Learned estimates of DFT results for possibly hypothetical materials (not first-principles results)

When the (121) surface of SrInCuS3 (space group Pnma) (from the bulk band edges) is calculated with ML-HSE06, the ionization energy is 5.32 eV. We ran an ML model of the study of adsorption in HSE06+D4 (starting from r2SCAN's structures) on the Ca7ZnMo8O32(011) surface (space group No. 1) and found that its ΔE_ads(H2O) at the HSE06-D4 level is -1.11 eV. We ran ML-r2SCAN on Ag4AsSe3 (space group No. 139) and found that its ωp is 4.66 eV. We ran ML-r2SCAN on Co5Ni4B (space group No. 93) and found that its compression modulus is 216 GPa. We ran ML-r2SCAN on Sn28B4C31 (space group No. 215) (remark: without LO-TO splitting) and found that its highest optical phonon frequency at Γ is 956 cm^-1. We ran ML-HSE06 on C on O's site in Dy2O3 (space group P-3m1) (remark: further charges may be stable; 4f levels left out) and found that its E(0/-) - E_VBM is 2.86 eV. When ordered Al0.25In0.75GaTe5 (space group No. 8) is calculated with ML-r2SCAN (remark: without LO-TO splitting), the highest optical phonon frequency at Γ is 278 cm^-1. We ran ML-r2SCAN on ScPd2Rh8 (space group No. 1) and found that its orientation-averaged linear expansion coefficient α(300 K) is 9.2 ppm/K.